| Formula | Space group | Functional | Result |
|---|---|---|---|
| Hf4V2C3As3 | C2/c | ML-r²SCAN | product of resistivity and electron mean free path along the most favourable axis 23.3 ×10⁻¹⁶ Ω m² |
| intermetallic Mn2Co5Sn | Cmmm | ML-r²SCAN | saturation magnetization 1.788 T |